Machine-learning estimates, not calculations

| crystal | system | theory | result |
|---|---|---|---|
| 3C-SiC | O substituting Si and migrating via a Si vacancy in charge state -1 | ML-predicted r2SCAN | diffusion barrier 6.06 eV |
| BeO | As_Be–V_Be complex in the -1 charge state, wurtzite | ML-predicted r2SCAN | long-range migration barrier 2.36 eV |